Machine-learning estimates, not calculations

Crystal & Space group & System & Functional & Result \\
\hline
zinc-blende InP & - & N at a site normally held by P adjacent to an extra F atom between lattice sites & estimated HSE06 & binding energy (positive if they attract) (N_P(0) + F_i(+1) → N_P–F_i(+1)) 0.56 eV \\
theta-Al2O3 & - & Hf at a site normally held by Al and one In atom in place of a host Al atom side by side & ML-estimated HSE06 & binding energy at E_F = mid-gap 0.03 eV \\
polar orthorhombic HfO2 & - & Cr at an interstitial site next to an extra Hf atom between lattice sites & ML-predicted HSE06 & binding energy (positive if they attract) (between neutral defects) 1.26 eV \\
Si & - & silver at a substitutional site paired with the vanadium interstitial & surrogate hybrid DFT (HSE06) & association energy for Ag_Si (q = -1) + vanadium_i (q = +1) -> (Ag_Si–vanadium_i) (q = 0) (isolated defects minus complex) 1.85 eV \\
beta-Ga2O3 & C2/m & P_O-Fe_i pair & ML-HSE06 & binding energy of the complex formed via P_O(+5) + Fe_i(+2) → P_O–Fe_i(+7) -2 eV \\
zircon (ZrSiO4) & - & nearest-neighbour pair of one C atom in place of a host Zr atom and Ti occupying one Zr site & ML-estimated HSE06 & binding energy (positive if they attract) (C_Zr(0) + Ti_Zr(-1) → C_Zr–Ti_Zr(-1)) 0.37 eV \\
Hf0.5Zr0.5O2 in hafnia's polar orthorhombic form, with Hf and Zr in alternate (001) planes & - & complex of a C_Zr substitution and a Ti atom occupying a Hf site & surrogate HSE06 & defect-pair binding energy for C_Zr(+3) + Ti_Hf(0) → C_Zr–Ti_Hf(+3) 0.63 eV \\
beta-Si3N4 & - & Be_Si-O_i complex & ML-predicted HSE06 & binding energy of the pair in charge state +1 1.83 eV \\
4H-SiC & - & Ga at a site normally held by Si paired with N at an interstitial site at nearest-neighbour distance & ML-estimated HSE06 & binding energy when E_F lies at mid-gap 0.25 eV \\
2H-MoS2 & P63/mmc & Cl substituting for S adjacent to O substituting for S & surrogate HSE06 & binding energy (positive if they attract) (Cl_S(+1) + O_S(0) → Cl_S–O_S(+1)) 0.16 eV \\
rutile SnO2 & P42/mnm & Sb on Sn's site next to interstitial F & estimated HSE06 & binding energy when E_F lies at the valence band's top -0.34 eV \\
fluorite CeO2 & - & 1NN complex of Al on the Ce sublattice with one F atom in place of a host O atom & ML-HSE06 & binding energy for all-neutral constituents 3.13 eV \\